Mn6CoB3O9F5 (Pnma), (011) surface, from the bulk band edges | ML-r²SCAN+U+rVV10 | VBM depth below vacuum: 5.4 eV
Bi2MgSnO6 (R3), (01-12) surface, from the bulk band edges | ML-HSE06 | VBM depth below vacuum: 6.4 eV
Ca4MnN4 (100) surface (Pnma, no. 62), from the bulk band edges | ML-r2SCAN | VBM depth below vacuum: 2.3 eV
TlAgUSe3 (Cmcm), (031) surface, from the bulk band edges | ML-r2SCAN | VBM depth below vacuum: 4.9 eV